Values estimated by a neural network for possibly hypothetical materials (not first-principles results):

At the ML-r2SCAN+SOC level, PtRb₂I₆ [R3̄] shows an Eg (r2SCAN+SOC) of 0.79 eV. According to ML-r2SCAN+SOC, C₃₈H₃₀Ge₂O₂Pt [P1̄] has an Eg (r2SCAN+SOC) of 2.23 eV. According to ML-r2SCAN+SOC, HfCu₂Rb₂Br₆ [C2/m] has an Eg (r2SCAN+SOC) of 1.75 eV. According to ML-r2SCAN+SOC, AuSbF₆ [P1̄] has an Eg (r2SCAN+SOC) of 1.54 eV. At the ML-r2SCAN+SOC level, Sr₂SeI₂ [P3̄m1] shows an Eg (r2SCAN+SOC) of 3.31 eV. At the ML-r2SCAN+SOC level, ordered Al₀.₁₂₅In₀.₈₇₅Sb₀.₅P₀.₅ [P1] shows an Eg (r2SCAN+SOC) of 0.49 eV. At the ML-r2SCAN+SOC level, Cs₂PdI₆O₁₈ [R3̄] shows an Eg (r2SCAN+SOC) of 2.14 eV. According to ML-r2SCAN+SOC, C₆H₁₁ClO₄ [C2] has an Eg (r2SCAN+SOC) of 5.39 eV.